Machine-learning estimates, not calculations

tetragonal NbAs(001) on top of rhombohedral Ni3Se2(11-20) by surrogate r²SCAN+rVV10 -> interfacial work of separation 4.19 J m⁻²
Pm-3m Cu3Au(100) on P42/mnm MoO2(101) by surrogate r²SCAN+rVV10 -> interfacial work of separation 2.01 J m⁻²
orthorhombic Bi2S3(100) on top of tetragonal CdGeAs2(100) by surrogate r²SCAN+rVV10 -> interfacial work of separation 0.54 J m⁻²
cubic PtSn2(111) on top of rhombohedral SrZrN2(10-14) by surrogate r²SCAN+rVV10 (remark: this method failed a lab check: work of separation) -> interfacial work of separation 0.91 J m⁻²